Estimated by a model fitted to DFT

formula  symmetry  system  theory  remark  result
TiN  Fm-3m  vanadium migration by the vacancy mechanism, rock-salt, on N's site, paired with a vacancy of N  estimated r2SCAN  -  migration barrier 3.65 eV
cubic CdTe  -  gallium–yttrium defect pair (GaCd–YCd)  ML-predicted HSE06  -  binding energy (positive if they attract) (Ga_Cd(+1) + Y_Cd(+1) → Ga_Cd–Y_Cd(+2)) -0.2 eV
low quartz (SiO₂)  -  iron–zirconium defect pair (FeSi–ZrSi)  ML-HSE06  shallow levels aren't counted  transition level above valence band (0/-1) 2.53 eV
monoclinic ZrO₂  #14  indium–sodium defect pair (In(Zr)–Naᵢ)  ML-HSE06  -  binding energy (positive if they attract) (Fermi level at the conduction band's bottom) 0.35 eV